ML estimates for materials that may not exist (not calculations)

Calculations on amorphous La52Si30Mg18 oxide with ML-HSE06 (remark: a learned potential made the glass) yield an estimated gap with tail states of 5.40 eV.